ML estimates for known or invented materials.

Crystal  Symmetry  System  Method  ΔE for site exchange of a nearby atom pair [eV]
MnC2  Fddd, No. 70  one carbon and one manganese atom with their lattice sites swapped, charge: 0  ML-DFT (r2SCAN)  5.69
LaNi2  P6_3/mmc, No. 194  one nickel and one lanthanum atom with their lattice sites swapped, charge: 0  ML-DFT (r2SCAN)  2.80
Ca2BeP2  Cmc2_1, No. 36  one beryllium and one calcium atom with their lattice sites swapped, charge: 0  ML-DFT (r2SCAN)  3.18
Pt3Ge2  Cmcm  Ge and Pt on each other's sites, charge: 0  ML-DFT (r2SCAN)  1.61
U3FeC4  Immm, No. 71  one iron and one uranium atom with their lattice sites swapped, charge: 0  ML-DFT (r2SCAN)  3.34
CaEuB9H5I2O17  R3m, No. 160  one hydrogen and one iodine atom with their lattice sites swapped, charge: 0  ML-DFT (r2SCAN)  1.66
V3Ag8  C2/m  V and Ag on each other's sites, charge: 0  ML-DFT (r2SCAN)  0.89
K8As2Po  P-43m, No. 215  one polonium and one potassium atom with their lattice sites swapped, charge: 0  ML-DFT (r2SCAN)  2.21
LaV2Ir2  I4/mmm, No. 139  one iridium and one lanthanum atom with their lattice sites swapped, charge: 0  ML-DFT (r2SCAN)  5.79
LaRu2Ge2  I4/mmm, No. 139  one germanium and one ruthenium atom with their lattice sites swapped, charge: 0  ML-DFT (r2SCAN)  3.46
Mg8RhPt5  I-4, No. 82  one platinum and one rhodium atom with their lattice sites swapped, charge: 0  ML-DFT (r2SCAN)  -0.08
YRh2B2Co  I4/mmm, No. 139  one boron and one rhodium atom with their lattice sites swapped, charge: 0  ML-DFT (r2SCAN)  3.07
VRhSn  F-43m, No. 216  one vanadium and one tin atom with their lattice sites swapped, charge: 0  ML-DFT (r2SCAN)  1.93
PtSbPo  P2_13, No. 198  one platinum and one polonium atom with their lattice sites swapped, charge: 0  ML-DFT (r2SCAN)  2.89
BaPdF6  R-3  Ba and Pd on each other's sites, charge: 0  ML-DFT (r2SCAN)  6.37
AcAlInGaO6  P-1, No. 2  one aluminum and one indium atom with their lattice sites swapped, charge: 0  ML-DFT (r2SCAN)  0.62